Estimates, from a fitted model

Columns: ML-estimated energy gap [eV]; ML-estimated melting point [K]; ML-estimated linear thermal expansion coefficient [10⁻⁶/K]; ML-estimated enthalpy of formation [eV/atom]; ML-estimated volume per atom [Å³]
FeNO4 = 2.6 750 16.7 -0.79 12.2
Co2O3 = 1.5 1777 8.1 -1.27 9.0
Ba2NaO10Ta3 = 3.8 1864 10.6 -3.15 14.1
Ga5IO7 = 3.7 1821 8.5 -2.09 13.8
InLa3PSb3 = 0.10 1656 12.5 -1.14 30
GaKTe2 = 1.6 1040 27.5 -0.82 32
RbNb0.9Ta0.1SiO5 = 3.9 1611 8.2 -2.89 14.7
Li3Nd5O10Zn = 4.6 1785 14.4 -3.14 12.8
Cd0.99Mg0.01Te = 1.5 1290 4.9 -0.51 33
HfCu2Te2.4P0.6 = 0.57 1341 12.0 -0.57 23
GaAs0.99N0.01 = 1.3 1433 6.1 -0.40 22
Ba3Al0.95Ga0.05Se4Cl = 3.4 1550 18.1 -2.12 30
PbSe0.94Te0.06 [Fm-3m] = 0.20 1313 19.4 -0.49 29
HgBiAlS4 = 2.0 1074 12.1 -0.67 24
NaAl0.4Ga0.6Te2 = 1.6 1042 25.0 -0.76 29
Br3Cl3Cs2Sn = 3.5 773 39.9 -1.63 33